## interface of AlAs1−xSbx (x = 0.125) with Al0.625Ga0.375As0.125P0.875 grown on GaAs(110)
ML-HSE06 + SOC results
remark: this method failed a lab check
conduction-band offset (second layer minus the first layer): 0.0 eV

## interface of ZnxCd1−xSe (x = 0.5625) with In0.625Al0.375As0.625P0.375 grown on InP(001)
ML-HSE06 + SOC results
remark: this method failed a lab check
conduction-band offset (second layer minus the first layer): 0.3 eV

## interface of GaAs with GaAs1−xPx (x = 0.0625) grown on Al0.25Ga0.75As(001)
ML-HSE06 + SOC results
remark: this method failed a lab check
conduction-band offset (second layer minus the first layer): 0.0 eV

## Hg0.1875Zn0.8125Se/Si0.09375Ge0.90625 on Si0.4375Ge0.5625(001)
ML-HSE06 + SOC results
remark: this method failed a lab check
conduction-band offset (second layer minus the first layer): 0.3 eV

## interface of ZnO with Mg0.0625Cd0.25Zn0.6875O grown on Cd0.1875Zn0.8125O(10−10)
ML-HSE06 + SOC results
remark: this method failed a lab check
conduction-band offset (second layer minus the first layer): -0.4 eV

## interface of In0.5Al0.5As0.3125P0.6875 with Ge grown on Ge(110)
ML-HSE06 + SOC results
remark: this method failed a lab check
conduction-band offset (second layer minus the first layer): -0.1 eV

## interface of AlSb with In0.25Al0.1875Ga0.5625As0.125Sb0.875 grown on InP(110)
ML-HSE06 + SOC results
remark: this method failed a lab check
conduction-band offset (second layer minus the first layer): -0.1 eV

## interface of InAs1−xPx (x = 0.375) with ZnxCd1−xSe (x = 0.3125) grown on GaAs0.25P0.75(001)
ML-HSE06 + SOC results
remark: this method failed a lab check
conduction-band offset (second layer minus the first layer): 0.1 eV

## interface of CdS with Si1−xGex (x = 0.875) grown on InP(001)
ML-HSE06 + SOC results
remark: this method failed a lab check
conduction-band offset (second layer minus the first layer): 0.2 eV

## interface of InxAl1−xAs (x = 0.5) with AlAs grown on GaSb(001)
ML-HSE06 + SOC results
remark: this method failed a lab check
conduction-band offset (second layer minus the first layer): 0.2 eV

## interface of GaN with In0.1875Al0.4375Ga0.375N grown on Al0.1875Ga0.8125N(10−10)
ML-HSE06 + SOC results
remark: this method failed a lab check
conduction-band offset (second layer minus the first layer): -0.1 eV

## interface of GaAs with InAs1−xPx (x = 0.9375) grown on InP(001)
ML-HSE06 + SOC results
remark: this method failed a lab check
conduction-band offset (second layer minus the first layer): 0.1 eV

## interface of InAs1−xSbx (x = 0.125) with In0.25Al0.75As0.3125Sb0.6875 grown on GaSb(001)
ML-HSE06 + SOC results
remark: this method failed a lab check
conduction-band offset (second layer minus the first layer): 1.3 eV

## interface of InAs1−xPx (x = 0.4375) with In0.4375Al0.5625P0.4375Sb0.5625 grown on GaSb(001)
ML-HSE06 + SOC results
remark: this method failed a lab check
conduction-band offset (second layer minus the first layer): 0.9 eV

## interface of GaAs0.4375P0.4375Sb0.125 with AlAs1−xPx (x = 0.4375) grown on GaAs0.9375P0.0625(001)
ML-HSE06 + SOC results
remark: this method failed a lab check
conduction-band offset (second layer minus the first layer): -0.4 eV

## interface of ZnxCd1−xSe (x = 0.3125) with MgS1−xSex (x = 0.375) grown on InAs(110)
ML-HSE06 + SOC results
remark: this method failed a lab check
conduction-band offset (second layer minus the first layer): 1.0 eV

## interface of InxGa1−xAs (x = 0.9375) with In0.5Al0.0625Ga0.4375As grown on InP(001)
ML-HSE06 + SOC results
remark: this method failed a lab check
conduction-band offset (second layer minus the first layer): 0.2 eV

## interface of GaAs with InxAl1−xAs (x = 0.0625) grown on GaSb(110)
ML-HSE06 + SOC results
remark: this method failed a lab check
conduction-band offset (second layer minus the first layer): 0.8 eV

## interface of In0.3125Ga0.6875As0.4375P0.5625 with GaAs grown on Si(110)
ML-HSE06 + SOC results
remark: this method failed a lab check
conduction-band offset (second layer minus the first layer): 0.1 eV

## interface of AlAs1−xSbx (x = 0.25) with InxGa1−xAs (x = 0.125) grown on Ge(001)
ML-HSE06 + SOC results
remark: this method failed a lab check
conduction-band offset (second layer minus the first layer): -0.2 eV

## interface of CdSe1−xTex (x = 0.25) with InxAl1−xAs (x = 0.125) grown on In0.25Al0.75As(001)
ML-HSE06 + SOC results
remark: this method failed a lab check
conduction-band offset (second layer minus the first layer): 0.8 eV

## interface of InxAl1−xAs (x = 0.4375) with Zn0.3125Cd0.1875Mg0.5S0.4375Se0.5625 grown on Zn0.125Cd0.875Se(001)
ML-HSE06 + SOC results
remark: this method failed a lab check
conduction-band offset (second layer minus the first layer): 0.1 eV

## interface of ZnxCd1−xSe (x = 0.0625) with Zn0.4375Cd0.5625S0.5Te0.5 grown on InP(001)
ML-HSE06 + SOC results
remark: this method failed a lab check
conduction-band offset (second layer minus the first layer): 0.6 eV

## interface of Si1−xGex (x = 0.875) with AlAs0.4375P0.4375Sb0.125 grown on Si0.3125Ge0.6875(001)
ML-HSE06 + SOC results
remark: this method failed a lab check
conduction-band offset (second layer minus the first layer): -0.3 eV

## interface of InxGa1−xAs (x = 0.5625) with Zn0.0625Cd0.3125Mg0.625Se grown on In0.82Al0.18As(001)
ML-HSE06 + SOC results
remark: this method failed a lab check
conduction-band offset (second layer minus the first layer): 0.8 eV

## interface of In0.375Ga0.625As0.125Sb0.875 with In0.4375Al0.5625As0.8125P0.1875 grown on In0.875Al0.125P(001)
ML-HSE06 + SOC results
remark: this method failed a lab check
conduction-band offset (second layer minus the first layer): 0.1 eV

## interface of ZnxCd1−xSe (x = 0.6875) with AlAs grown on Zn0.75Cd0.25Se(001)
ML-HSE06 + SOC results
remark: this method failed a lab check
conduction-band offset (second layer minus the first layer): 0.4 eV

## interface of GaAs1−xPx (x = 0.125) with AlxGa1−xP (x = 0.9375) grown on GaAs0.5P0.5(001)
ML-HSE06 + SOC results
remark: this method failed a lab check
conduction-band offset (second layer minus the first layer): -0.5 eV

## interface of GaAs1−xSbx (x = 0.5) with InAs grown on In0.5625Al0.4375P(110)
ML-HSE06 + SOC results
remark: this method failed a lab check
conduction-band offset (second layer minus the first layer): -0.6 eV

## interface of InAs with GaP1−xSbx (x = 0.625) grown on InP(001)
ML-HSE06 + SOC results
remark: this method failed a lab check
conduction-band offset (second layer minus the first layer): 0.9 eV

## In0.5Ga0.5As0.9375Sb0.0625/AlAs0.5625Sb0.4375 on GaAs(001)
ML-HSE06 + SOC results
remark: this method failed a lab check
conduction-band offset (second layer minus the first layer): 0.4 eV

## interface of In0.6875Al0.3125P0.8125Sb0.1875 with InxAl1−xP (x = 0.75) grown on InP(001)
ML-HSE06 + SOC results
remark: this method failed a lab check
conduction-band offset (second layer minus the first layer): 0.0 eV